Machine-learning estimates, not calculations

## rutile (titanium dioxide), Ag_Ti-As_Ti pair
ML-estimated DFT-HSE06 results
remark: shallow levels aren't counted
(0/+1) thermodynamic transition level above the valence band edge: 0.54 eV

## gallium arsenide, Be_Ga-W_Ga pair
estimated DFT-HSE06 results
pairing energy (energy released on pairing) for neutral defects: 1.3 eV

## alpha-quartz silica (space group P3221, #154), Li_i-Li_i pair
surrogate DFT-HSE06 results
pairing energy (energy released on pairing) for neutral defects: 3.75 eV

## baddeleyite-type hafnia, Si_O-H_i pair
estimated DFT-HSE06 results
remark: shallow levels aren't counted
(+1/+3) thermodynamic transition level above the valence band edge: 2.58 eV

## C (space group Fd-3m), interstitial Co next to interstitial N
ML-DFT-HSE06 results
pairing energy (energy released on pairing) for Co_i⁰ + N_i⁻¹ → (Co_i-N_i)⁻¹: 2.14 eV

## aluminum nitride, Ga_Al-Si_N pair
ML-DFT-HSE06 results
remark: shallow levels aren't counted
(+3/+5) thermodynamic transition level above the valence band edge: 0.33 eV

## orthorhombic disilicon dinitride oxide (space group Cmc21, #36), Cr_i-H_i pair
ML-DFT-HSE06 results
pairing energy (energy released on pairing) for Cr_i⁰ + H_i⁻¹ → (Cr_i-H_i)⁻¹: 0.91 eV

## 4H-silicon carbide, Sn_i migration, charge state +1
estimated DFT-HSE06 results
migration barrier: 3.12 eV

## sapphire (aluminum oxide), Fe_Al-Zn_Al pair
ML-DFT-HSE06 results
pairing energy (energy released on pairing) for Fe_Al⁺² + Zn_Al⁰ → (Fe_Al-Zn_Al)⁺²: 0.25 eV

## HfZrO4 (space group Pc), N migration by the interstitial mechanism, ordered ferroelectric, charge +5
estimated DFT-HSE06 results
migration barrier: 1.22 eV

## cubic Y2O3 (space group Ia-3), Ca on Y's site next to S on O's site
estimated DFT-HSE06 results
remark: shallow levels aren't counted
(-1/+1) thermodynamic transition level above the valence band edge: 2.12 eV

## monoclinic IGZO (space group P2/m, #10), Mg_In-Ta_Zn pair, atomically ordered alloy
surrogate DFT-HSE06 results
pairing energy (energy released on pairing) for Mg_In⁻¹ + Ta_Zn⁺³ → (Mg_In-Ta_Zn)⁺²: 0.97 eV

## A-lanthana, Cl_O-Co_i pair
estimated DFT-HSE06 results
remark: shallow levels aren't counted
(-2/-1) thermodynamic transition level above the valence band edge: 5.11 eV

## alpha-quartz germania (space group P3121, #152), Cu_Ge-Y_Ge pair
estimated DFT-HSE06 results
remark: shallow levels aren't counted
(-3/-2) thermodynamic transition level above the valence band edge: 4.37 eV

## monoclinic ZrO2 (space group P21/c), B on Zr's site next to W on Zr's site
ML-predicted DFT-HSE06 results
pairing energy (energy released on pairing) for B_Zr⁻¹ + W_Zr⁻¹ → (B_Zr-W_Zr)⁻²: 0.18 eV

## diamond cubic Si (space group Fd-3m), interstitial Co next to interstitial Na
estimated DFT-HSE06 results
remark: shallow levels aren't counted
(0/+1) thermodynamic transition level above the valence band edge: 1.02 eV

## gallium nitride, N_Ga-Sb_Ga pair
ML-predicted DFT-HSE06 results
pairing energy (energy released on pairing) for N_Ga⁺¹ + Sb_Ga⁺² → (N_Ga-Sb_Ga)⁺³: -0.5 eV

## bixbyite indium(III) oxide, Br_i migration, charge state +3
estimated DFT-r2SCAN results
migration barrier: 1.46 eV

## monoclinic gallium(III) oxide, Cu_Ga-H_i pair
ML-predicted DFT-HSE06 results
pairing energy (energy released on pairing) for Cu_Ga⁰ + H_i⁺¹ → (Cu_Ga-H_i)⁺¹: 0.5 eV

## diamond-cubic Ge (space group Fd-3m), Cl on Ge's site next to interstitial Be
ML-predicted DFT-HSE06 results
pairing energy (energy released on pairing) for neutral defects: 1.76 eV

## zinc-blende ZnS, Co_i migration, charge state +2
estimated DFT-r2SCAN results
migration barrier: 0.52 eV

## Cu2O (space group Pn-3m), Ge migration by the interstitial mechanism, cuprite, charge +4
surrogate DFT-HSE06 results
migration barrier: 0.93 eV

## gallium phosphide, Cl_i-Cl_i pair
estimated DFT-HSE06 results
pairing energy (energy released on pairing) for Cl_i⁰ + Cl_i⁰ → (Cl_i-Cl_i)⁰: 1.32 eV

## 2H-molybdenum disulphide, Si_Mo-Si_S pair
estimated DFT-HSE06 results
pairing energy (energy released on pairing) for Si_Mo⁻¹ + Si_S⁰ → (Si_Mo-Si_S)⁻¹: 1.09 eV

## rhombohedral yttrium oxyfluoride, W_i migration, charge state +1
ML-DFT-r2SCAN results
migration barrier: 1.84 eV